Machine-learned estimates follow: all values approximate what the named method would give, and none is a calculation or measurement. Some random noise has been added.

In this work, the segregation energy per atom (most stable interface position minus a position inside the semiconductor) for the Ag interstitial at an interface site in the amorphous Al2Hf2O7/Si(001) stack (remark: an idealized interface; a learned potential made the glass) at the ML-r2SCAN level is about -1.30 eV.
The ML-r2SCAN result for the segregation energy (best interface site versus semiconductor bulk, negative values favour pile-up) of one Hf atom in an interstitial position at the AuAl2/Si(001) interface (remark: an idealized interface) is -2.0 eV.
Turning to one B atom in an interstitial position at the boundary between Si(110) and a film of HfMo2 (relaxed from COD 1522747) (remark: an idealized interface), the ML-r2SCAN dopant segregation energy (positive if the dopant prefers the semiconductor interior to every interface site) amounts to about -4.63 eV.
We report the ML-r2SCAN interface segregation energy (referenced to the dopant inside the semiconductor, negative if the best interface site attracts it) for the IrO2 (rutile type)/Si(001) heterointerface hosting the Te-on-Si substitution (remark: an idealized interface) as -2.2 eV.
In the ML-r2SCAN description of substitutional Si at the Ge(110) face beneath a layer of CaGe (remark: an idealized interface), the segregation energy (final minus initial energy as the dopant leaves the semiconductor interior for the best interface site) is about 0.1 eV.
We report the ML-r2SCAN interfacial dopant segregation energy for the amorphous Sc2O3/Si3Ge(001) heterointerface hosting the Mo_i defect (remark: an idealized interface; a learned potential made the glass) as about -0.02 eV.
The ML-r2SCAN result for the minimum segregation energy (interface minus semiconductor interior, at the most favourable site) of a single C interstitial at the buried interface of Sc5Si3-covered Ge(001) (remark: an idealized interface) is about -4.0 eV.
ML-r2SCAN | an interstitial F atom where EuSi2 (ThSi2 type) meets Si(110) (remark: an idealized interface) | interfacial segregation energy | -3.4 eV
